SrSiP2 [No. 201], P_{Sr} center by ML-DD-RSH-CAM (remark: further charges may be stable) => E(1+/0) - E_VBM 0.81 eV
TiGe7O16 [No. 71], N_{Ge} center by ML-DD-RSH-CAM (remark: further charges may be stable) => E(1+/0) - E_VBM 1.64 eV